Surrogate-model predictions

Fe(110)/Si2N2O(100) stack / surrogate r²SCAN+rVV10 (remark: this method failed a lab check: work of separation) / work of separation: 2.67 J m⁻²
LaZn5(11-21)/LaSn3(100) stack / surrogate r²SCAN+rVV10 / work of separation: 2.01 J m⁻²
Ru(0001) on TaSi2(11−21) (C40 structure) / surrogate r²SCAN+rVV10 (remark: this method has passed no lab check, and failed one on pairs that react) / work of separation: 5.17 J m⁻²
Sc(0001) in contact with PbF2(111) / surrogate r²SCAN+rVV10 (remark: this method failed a lab check: a work of adhesion's change between two substrates) / work of separation: 3.16 J m⁻²
Ho(10-10)/Hf3AlN(021) stack / surrogate r²SCAN+rVV10 / work of separation: 3.27 J m⁻²
I4/mmm In(101) on I4/mmm Bi2O2Te(101) / surrogate r²SCAN+rVV10 (remark: this method failed a lab check: work of separation) / work of separation: 0.63 J m⁻²
Rh(111)/KHoS2(0001) stack / surrogate r²SCAN+rVV10 (remark: this method failed a lab check: work of separation) / work of separation: 0.44 J m⁻²
Co2MnSn(110)/CuGaS2(110) stack / surrogate r²SCAN+rVV10 (remark: this method failed a lab check: work of separation) / work of separation: 1.61 J m⁻²